Properties predicted by machine learning

We ran ML-r2SCAN and PBEsol+U on Zn4MnTe5 in Cm and found that its elastic tensor component C13 is 34 GPa. We ran ML-r2SCAN+rVV10 on Nd3YSe4 in Cmmm and found that its elastic tensor component C13 is 64 GPa. We ran ML-r2SCAN on hexagonal V3NiPt2Si3 in P-62m, hexagonal and found that its elastic tensor component C13 is 128 GPa. When szmikite (MnSO4·H2O) is calculated with ML-r2SCAN+U, the elastic tensor component C13 is 33 GPa. We ran ML-r2SCAN on orthorhombic Nb11W in Immm, orthorhombic and found that its elastic tensor component C13 is 149 GPa. We ran ML-r2SCAN on orthorhombic La2NiCu3 in Pmm2, orthorhombic and found that its elastic tensor component C13 is 62 GPa. We ran ML-r2SCAN on monoclinic Sc11Nb3Ge3C5Se4 in C2, monoclinic and found that its elastic tensor component C13 is 60 GPa. We ran ML-r2SCAN on hexagonal SrAg4Zr6 in P-6m2, hexagonal and found that its elastic tensor component C13 is 63 GPa. When orthorhombic Zn6Co11Ge6B in Pmmm, orthorhombic is calculated with ML-r2SCAN, the elastic tensor component C13 is 120 GPa. We ran ML-r2SCAN on tetragonal Y5PdAg4 in P4/mmm, tetragonal and found that its elastic tensor component C13 is 59 GPa. When tetragonal PrTi4Mn5Al in P42/mnm, tetragonal is calculated with ML-r2SCAN, the elastic tensor component C13 is 44 GPa. We ran ML-r2SCAN on orthorhombic GdZn in Pma2, orthorhombic and found that its elastic tensor component C13 is 41 GPa.